These calculated values have been blurred a little, so none is exact

Crystal, Symmetry, System, Theory, Position of the +1/-2 level above the VBM [eV]
HfO2, Pca21, C replacing an O atom paired with substitutional Si on the Hf sublattice, approximate HSE06, 3.67